Surrogate-model predictions for possibly hypothetical materials (not first-principles results):

Calculations on the palladium sulfide PdS2 (R-3m) with ML-r²SCAN+rVV10 (remark: without LO-TO splitting) yield a highest zone-center phonon of 376 cm-1.

Calculations on the Nd_Ta + Ta_Nd antisite pair in neodymium tantalum oxide NdTa3O9 (P21/m) (charge: 0) with ML-r²SCAN yield an energy to exchange two nearby atoms of 4.5 eV.

Calculations on the (11-20) surface of InAlN2 (R3m) with ML-r²SCAN yield an ionization potential of 5.4 eV.

With ML-r²SCAN+rVV10, we obtain for 2L-GaTe (remark: this method failed a lab check) a work of separation of 0.23 J/m².

Calculations on Ta0.6Si0.4O2.3 on monolayer WSe2 with ML-r²SCAN with hybrid band edges (remark: a learned potential made the glass; this method failed a lab check) yield an electron barrier of 0.4 eV.

Calculations on the MgTl/ZrO2 interface, interfacial oxygen 4.5 nm⁻² with ML-r²SCAN (remark: a learned potential made the glass) yield a unrelaxed work of separation of 3.5 J/m².

With ML-r²SCAN+rVV10, we obtain for Cr(110) deposited on LaOCl(001) (remark: this method failed a lab check) a work of separation of 0.7 J/m².

With ML-r²SCAN+rVV10, we obtain for the rubidium neodymium silver nitride RbNdAg2N2 (P-3m1) a formation energy of -0.3 eV/atom.

With ML-r²SCAN, we obtain for In2PPt4Au (C2) a shear modulus of 41 GPa.

With ML-r²SCAN, we obtain for titanium dissolved at low concentration in bcc Ta a heat of solution from its element of 0.3 eV.

Calculations on rhombohedral FeBO3(10-14) with a fcc Cu(111) overlayer with ML-r²SCAN+rVV10 (remark: this method failed a lab check) yield a work of separation of 1.1 J/m².

Calculations on a S-on-Zn antisite in zinc cadmium sulfide ZnCd2S3 (Cc) with ML-HSE06 (remark: further charges may be stable) yield a transition level above valence band (+1/0) of 0.8 eV.

With ML-DD-r²SCANH with spin-orbit coupling, we obtain for PdSeO4 (C2/c) an estimated band gap of 4.3 eV.

Calculations on the Ca2N/monolayer arsenene contact with ML-r²SCAN+rVV10 yield a unrelaxed work of separation of 1.7 J/m².

Calculations on I41md NbAs(001) on Fm-3m Ir(110) with ML-r²SCAN+rVV10 (remark: this method failed a lab check) yield a work of separation of 5.7 J/m².

Calculations on the (11-20) surface of thallium palladium gallium fluoride TlPdGaF6 (P312) with ML-r²SCAN yield a surface energy of 0.4 J/m2.

Calculations on amorphous As52Mg48 oxynitride with 12% N with ML-HSE06 (remark: a learned potential made the glass) yield an estimated gap with tail states of 4.0 eV.

With ML-r²SCAN+rVV10 on a learned potential's paths, we obtain for migration of the Li interstitial in lithium scandium iodide LiSc3I8 (R-3m) (path: the easiest) a migration barrier of 0.4 eV.

Calculations on amorphous As42Al11Te47 with ML-r²SCAN with HSE06's shift (remark: a learned potential made the glass; this method failed a lab check) yield an estimated Tauc gap of 0.8 eV.

Calculations on ordered In0.5GaAl0.5Se3 (C2/m) with ML-PBEsol yield a bulk modulus of 28 GPa.

With ML-r²SCAN+U, we obtain for the calcium tungsten oxide Ca2W3O8 (Cm) an electronic permittivity of 5.3.

With ML-HSE06, we obtain for the sodium strontium tantalum oxide Na2SrTa2O7 (I4/mmm) a formation energy of -2.8 eV/atom.

With ML-r²SCAN+rVV10, we obtain for Os(0001) on SiC(11−20) (4H structure) (remark: this method failed a lab check) a work of separation of 3.5 J/m².

Calculations on the (3 3 1) surface of barium titanium fluoride BaTiF6 (Fm-3m) with ML-r²SCAN yield a surface energy of 0.3 J/m2.